Estimated by a model fitted to DFT

estimated r2SCAN run on GeO2, N in interstitial configuration in charge state 0, rutile finished: migration enthalpy = 1.3 eV
estimated HSE06 run on Si, Sb(Si) diffusing via V(Si) [0], diamond-cubic finished: migration barrier = 1.3 eV
surrogate r2SCAN run on AlAs, +1 state of Sb interstitial, zinc-blende finished: migration barrier = 0.99 eV
ML-r2SCAN run on ZnTe (space group F-43m), Mn_i [+3], zinc-blende finished: migration barrier = 0.86 eV
ML-r2SCAN run on GaP, Mo on interstitial sites carrying total charge +3, zinc-blende finished: migration barrier = 1.8 eV
estimated r2SCAN run on CdTe (space group F-43m), diffusing N interstitials carrying total charge -1, zinc-blende finished: long-range migration barrier = 0.92 eV
ML-HSE06 run on SnO2, diffusing W interstitials, q = +2, rutile finished: migration barrier = 1.71 eV
surrogate r2SCAN run on TiN, vacancy-mediated W_N (V_N partner), rock-salt finished: migration enthalpy = 3.74 eV
ML-estimated r2SCAN run on TaC (space group Fm-3m), Au(Ta) diffusing via V(Ta), rock-salt finished: activation energy for migration = 4.55 eV
estimated HSE06 run on CaF2, Pt on interstitial sites carrying total charge +2, fluorite-type finished: migration enthalpy = 2.27 eV
estimated r2SCAN run on InGaAs2 (space group P-4m2), interstitial Li atoms carrying total charge +1, ordered zinc-blende finished: migration enthalpy = 0.48 eV
ML-r2SCAN run on bcc Ta, Ba_Ta + V_Ta complex finished: kinetic barrier to long-range diffusion = 1.52 eV
ML-r2SCAN run on zinc-blende BAs, vacancy-mediated Ge_B (V_B partner) in the 0 charge state finished: hopping barrier for long-range diffusion = 3.84 eV
ML-r2SCAN run on YOF (space group R-3m), Nb hopping via vacancies, rhombohedral, on Y's site, paired with a vacancy of Y, charge -1 finished: migration barrier = 3.49 eV
ML-estimated r2SCAN run on ZnSe (space group F-43m), Pt migration by the interstitial mechanism, zinc-blende, charge +1 finished: energy barrier for diffusion (excluding formation) = 0.46 eV
ML-HSE06 run on Al2O3, Na on Al moving with a neighbouring V_Al carrying total charge -5, θ-phase finished: kinetic barrier to long-range diffusion = 2.65 eV